Approximate values from a learned model

[ML-r2SCAN with HSE06 band edges] dibarium trisilicate [P2₁], point defect N_O (remark: further charges may be stable): transition level above valence band (0/-1) = 2.20 eV